Estimates, from a fitted model

Table. ML-estimated energy gap [electronvolts].
Rb₃Ge₂Bi₂S₂Br₉ 1.9
Ca₃InSb₃ 0.72
In0.98Sc0.02TaO4 4.7
Pb0.4Ca0.024Fe0.276Sr0.3MoO4 1.9
Mn₀.₂Be₀.₈GeO₂ 2.9
PBiSe₃ 1.0
Zn₆PtO₈ 2.4
Rb2GeGa4O9 4.6
PbZrSe₃ 0.9
Ag₃Y(CN)₆ 4.3
Sr₂Cr₂Sb₂O₁₁ 1.7
FeCl 2.7
Li2SeO3 5.3
Zn0.47Cd0.53Se 2.1
Te₄Ge₂Sb₂S 0.65
Tl₂HgB₉Se₉ 2.0